Values estimated by a neural network for possibly hypothetical materials:

When a largely disordered Ta3Be/amorphous Al2O3 gate stack is calculated with ML-r2SCAN (remark: a learned potential made the glass), the work of adhesion Wad for rigid separation is 3.63 J/m².
We ran ML-r2SCAN on rhombohedral Sc3SbO6 [R-3, rhombohedral] and found that its hole mass is 2.49 m_e.
When triclinic Mg5FeW5O18 [P1, triclinic] is calculated with ML-r2SCAN, the modulus of elasticity in shear is 70 GPa.
When monoclinic Ge5Te6 [P2/m, monoclinic] is calculated with ML-r2SCAN, the intrinsic resistivity at 300 K is 79 μΩ·cm.
We ran ML-r2SCAN on orthorhombic CsZr28Se30 (010) [Pmm2, orthorhombic] and found that its meta-GGA (r2SCAN) adsorption energy for *F is -1.22 eV.
When amorphous Sb19Se73Te8 is calculated with ML-HSE06 (remark: a learned potential made the glass), the estimated electronic gap not counting tail states is 1.43 eV.
When a-Si0.44B0.35Ge0.21O1.825 is calculated with ML-r2SCAN+rVV10 (remark: a learned potential made the glass), the elastic modulus is 44.0 GPa.
We ran ML-r2SCAN with HSE06 band edges on La3In on β-Ga2O3(100) (remark: this method failed a lab check) and found that its Schottky barrier Φn is 0.06 eV.
We ran ML-r2SCAN+rVV10 with HSE06 band edges on the hexagonal AlB2(10-12)/cubic Li2Se(111) interface (remark: this method failed a lab check) and found that its Schottky barrier Φn is 2.14 eV.
We ran ML-r2SCAN on a crystalline ReAlN2/amorphous HfO2 gate stack (remark: a learned potential made the glass; this method failed a lab check) and found that its effective gate work function φm,eff is 4.16 eV.
When Pb(111) on C(110) (diamond structure) is calculated with ML-r2SCAN+rVV10 with HSE06 band edges, the Schottky barrier Φn is 4.11 eV.
When β-(AlxGa1−x)2O3 (x = 0.375)/β-ScGaO3, coherently strained to (−201)-oriented β-Ga2O3 is calculated with an ML model of a dielectric-dependent hybrid + spin-orbit coupling (remark: this method failed a lab check), the CBO (β-ScGaO3 relative to β-Al0.75Ga1.25O3) is 0.39 eV.
We ran ML-r2SCAN on rhombohedral Na3RuO4 [R-3m, rhombohedral] (evaluated at temperature T = 300 K) and found that its lattice thermal conductivity κ_pure of isotopically pure material is 4.2 W m-1 K-1.
We ran ML-r2SCAN+rVV10 with HSE06 band edges on the MoSi2(110)/PdS2 monolayer junction (remark: this method failed a lab check) and found that its Schottky barrier Φn is 0.67 eV.
When trigonal Y4ScGa3Te4O24 [P-31c, trigonal] is calculated with ML-r2SCAN+U and HSE06, the ion-clamped dielectric constant is 3.60.
When Ba3PdHf2O9 [P-3m1] is calculated with ML-r2SCAN and HSE06, the static relative permittivity is 27.7.
When platinum diffusing interstitially in monoclinic Lu2MgPtO6 [P2_1/c, monoclinic] (ion charge: 2, path: the easiest) is calculated with ML-HSE06 on a learned potential's paths, the barrier height for migration is 1.17 eV.
When V_Ni in tetragonal NiBeSi2P4 [I-4, tetragonal] is calculated with ML-DD-RSH-CAM (remark: further charges may be stable), the transition level ε(+/0) measured from the VBM is 0.34 eV.
When PbZrxHf1−xO3 (x = 0.5)/KTaO3, coherently strained to (001)-oriented PbSnO3 is calculated with an ML model of a dielectric-dependent hybrid + spin-orbit coupling (remark: this method failed a lab check), the VBO (PbZr0.5Hf0.5O3 relative to KTaO3) is 0.78 eV.
When triclinic Zn2As6O11 [P1, triclinic] is calculated with ML-r2SCAN, the static relative permittivity is 8.7.
When tetragonal Ga4GeAs2Se (102) [I-42m, tetragonal] is calculated with ML-r2SCAN+rVV10, the ionisation energy is 5.16 eV.
We ran ML-r2SCAN+rVV10 with HSE06 band edges on Ni_Mg in hexagonal magnesium telluride [P6_3/mmc, hexagonal] (remark: further charges may be stable) and found that its transition level ε(+/0) measured from the VBM is 0.06 eV.
When amorphous Ni69Te31 oxynitride with 18% N is calculated with ML-r2SCAN with HSE06's shift (remark: a learned potential made the glass; this method failed a lab check), the estimated optical band gap (Tauc) is 3.15 eV.
When monolayer TiS3 on graphite is calculated with ML-r2SCAN+rVV10 with HSE06 band edges (remark: this method failed a lab check), the Schottky barrier Φn is 0.30 eV.
When Eu on Sc's site in ScAlO3 [Pnma] is calculated with ML-HSE06 (remark: further charges may be stable), the transition level ε(0/-) measured from the VBM is 4.25 eV.
When monoclinic Hf2Nb3Ga4 [P2_1/c, monoclinic] is calculated with ML-r2SCAN, the formation energy from the elements is -0.55 eV per atom.
We ran ML-HSE06 + spin-orbit coupling on Al0.3125Ga0.6875P0.6875Sb0.3125/Zn0.875Cd0.125S0.625Te0.375, coherently strained to (110)-oriented Zn0.5Mg0.5S (remark: this method failed a lab check) and found that its VBO (Al0.3125Ga0.6875P0.6875Sb0.3125 relative to Zn0.875Cd0.125S0.625Te0.375) is 0.63 eV.
When a dilute Ge solute in cubic elemental manganese [Im-3m, cubic] is calculated with ML-r2SCAN, the solution enthalpy referenced to the pure solute element is -0.51 eV.
We ran ML-r2SCAN on orthorhombic TaCr2SiNiN2 [Imm2, orthorhombic] and found that its formation energy from the elements is -0.69 eV per atom.
When cubic Cs2KTiF6 [Fm-3m, cubic] is calculated with ML-r2SCAN, the incompressibility is 39.3 GPa.
When Ti_i in orthorhombic Pb2TiO4 [Pna2_1, orthorhombic] (in the growth limit that most favours this defect) is calculated with ML-r2SCAN with HSE06 band edges (remark: further charges may be stable), the defect formation energy with EF halfway between the VBM and CBM is 2.66 eV.
We ran ML-HSE06 on orthorhombic Ba2Cu3O5 [Cmmm, orthorhombic] and found that its estimated E_gap is 2.25 eV.